# Values estimated by a neural network (not simulated directly)

Calculations on a neutral Zn vacancy in Sr2ZnAs2 (Cmc21) (Zn-rich) with ML-r²SCAN+rVV10 yield a ΔE_f without atomic relaxation of 2.42 eV.
With ML-r²SCAN shifted to the HSE06 gap with spin–orbit coupling, we obtain for rhombohedral Br8K3Li3Sn (R-3m) a static electronic birefringence of 0.0253.